# ML estimates for materials that may not exist (not simulated directly)

ML-r2SCAN+rVV10 gives cubic Cs3 Sb1 Se4 (space group No. 217) a hole effective mass of 2.83 mₑ. ML-DFT (r2SCAN) gives triclinic Nb7 O21 Pb1 Sb1 (space group No. 2) a hole effective mass of 5.3 mₑ. ML-DFT (r2SCAN) predicts that orthorhombic La1 P6 Si2 (space group No. 36) has a hole effective mass of 1.34 mₑ. ML-DFT (r2SCAN) predicts that monoclinic B3 K2 Li3 Na1 Si5 (space group No. 8) has a hole effective mass of 0.82 mₑ.